| Compound | Functional | Remark | Work of separation [J/m²] |
|---|---|---|---|
| olivine-structured BeAl2O4 (100)–Re (0001) interface | ML-r2SCAN+rVV10 | this method failed a lab check | 1.69 |
| Ga-terminated 211 MAX-structured Ti2GaC (0001)–Ag (001) interface | ML-r2SCAN+rVV10 | this method failed a lab check | 2.22 |
| β-NaFeO2-structured MgSiN2 (100)–Au (111) interface | ML-r2SCAN+rVV10 | this method failed a lab check | 1.55 |
| CuAl2-structured Ta2Si (112)–Pd (111) interface | ML-r2SCAN+rVV10 | this method failed a lab check | 4.83 |